Surrogate-model predictions

Q: What does surrogate HSE06 give for the 1NN complex of C at an interstitial site with one Ca atom in place of a host Ga atom in monoclinic Ga2O3?
A: The energy lowering upon pairing, Ca_Ga(-1) + C_i(+2) → Ca_Ga–C_i(+1) is 1.09 eV.

Q: What does ML-HSE06 give for Ta on Mo's site next to Ti on Mo's site in 2H-MoS2 (P63/mmc)?
A: The binding energy of the pair in charge state -2 is -0.48 eV.

Q: What does ML-estimated HSE06 give for In replacing a Ge atom next to a Cu interstitial in diamond-cubic Ge?
A: The Fermi-level-dependent binding energy at mid-gap is 0.37 eV.

Task: estimate the ML-HSE06 result for the F_N-Lu_Ga pair in wurtzite GaN.
Answer: reaction energy gain for F_N(+2) + Lu_Ga(0) → F_N–Lu_Ga(+2) 0.43 eV